Surrogate-model predictions

* zircon-type ZrSiO4, diffusion of interstitial As, q = +1: ML-estimated HSE06 hybrid DFT migration barrier 0.63 eV
* rutile titanium dioxide, diffusion of interstitial Fe, q = +3: ML-r2SCAN meta-GGA migration barrier 1.31 eV
* wurtzite beryllium oxide, diffusion of interstitial Sc, q = +3: ML-r2SCAN meta-GGA migration barrier 2.06 eV
* zincblende indium phosphide, diffusion of interstitial H, q = -1: ML-r2SCAN meta-GGA migration barrier 1.1 eV
* hcp ruthenium, Cr–vacancy pair moving on the Ru sublattice: surrogate r2SCAN meta-GGA migration barrier 2.16 eV
* hexagonal lanthanum oxide, diffusion of interstitial Zr, q = +2: ML-HSE06 hybrid DFT migration barrier 1.59 eV
* zincblende gallium antimonide, diffusion of interstitial Ge, q = +2: ML-predicted r2SCAN meta-GGA migration barrier 1.08 eV
* 4H-silicon carbide, Fe–vacancy pair moving on the Si sublattice, q = +1: surrogate r2SCAN meta-GGA migration barrier 4.93 eV
* bulk 2H-molybdenum disulfide, diffusion of interstitial Ru, q = 0: surrogate HSE06 hybrid DFT migration barrier 1.38 eV
* tetragonal tin monoxide, diffusion of interstitial vanadium, q = +5: ML-predicted r2SCAN meta-GGA migration barrier 1.14 eV
* wurtzite gallium nitride, Se–vacancy pair moving on the N sublattice, q = 0: ML-predicted r2SCAN meta-GGA migration barrier 4.57 eV
* bixbyite yttrium oxide, diffusion of interstitial F, q = +1: ML-r2SCAN meta-GGA migration barrier 1.92 eV
* diamond-cubic carbon, diffusion of interstitial Ag, q = 0: surrogate r2SCAN meta-GGA migration barrier 2.05 eV
* rocksalt magnesium oxide, diffusion of interstitial Cr, q = 0: ML-r2SCAN meta-GGA migration barrier 0.54 eV
* bixbyite scandium oxide, diffusion of interstitial S, q = -2: ML-predicted HSE06 hybrid DFT migration barrier 1.83 eV
* WSe2 (P63/mmc), Fe migration by the interstitial mechanism, bulk 2H, charge 0: surrogate r2SCAN meta-GGA migration barrier 1.09 eV
* Co (P63/mmc), N migration by the interstitial mechanism, hcp: ML-predicted r2SCAN meta-GGA migration barrier 1.17 eV
* YOF (R-3m), S migration by the interstitial mechanism, rhombohedral, charge +2: ML-HSE06 hybrid DFT migration barrier 1.57 eV
* wurtzite aluminum nitride, diffusion of interstitial Mo, q = +3: ML-estimated HSE06 hybrid DFT migration barrier 2.26 eV
* diamond-cubic germanium, Ru–vacancy pair moving on the Ge sublattice, q = -2: ML-r2SCAN meta-GGA migration barrier 1.46 eV
* polar orthorhombic hafnium oxide, diffusion of interstitial Bi, q = -1: ML-predicted r2SCAN meta-GGA migration barrier 1.04 eV
* BN (P63/mmc), Cr migration by the interstitial mechanism, hexagonal, charge +2: ML-predicted r2SCAN meta-GGA migration barrier 0.46 eV
* monoclinic zirconia, diffusion of interstitial Nb, q = +2: ML-r2SCAN meta-GGA migration barrier 2.64 eV
* zincblende gallium arsenide, diffusion of interstitial Al, q = 0: surrogate HSE06 hybrid DFT migration barrier 1.23 eV